# Predictions of a model fitted to DFT

compound & space group & theory & remark & result \\
\hline
LaSF(001) contacted by Ru(10-10), fit 2 & - & ML-r2SCAN+rVV10 with HSE06 band edges & this method failed a lab check & φ_Bn -0.07 eV \\
ScZn on AlN(10-10) & - & ML-r2SCAN with HSE06 band edges & this method failed a lab check & φ_Bn 2.46 eV \\
SrCr10B10 & C2221 & ML-DFT-r2SCAN & - & formation enthalpy -0.27 eV/atom \\
amorphous Sn47Ga29Si17Al7 oxide & - & ML-r2SCAN+rVV10 & a learned potential made the glass & Young's modulus 115 GPa \\